HfPbO4 (P2/c)
functional: ML-DFT-r2SCAN
total infrared absorption intensity: 5789 km/mol

Pb15FeS48 (Cm)
functional: ML-r²SCAN+rVV10 and r²SCAN
total infrared absorption intensity: 5338 km/mol

Ge3AsSi2 (C2/m)
functional: ML-r²SCAN+rVV10 and r²SCAN
total infrared absorption intensity: 175 km/mol

SrCd2Br2O2 (C2/m)
functional: ML-DFT-r2SCAN
total infrared absorption intensity: 2194 km/mol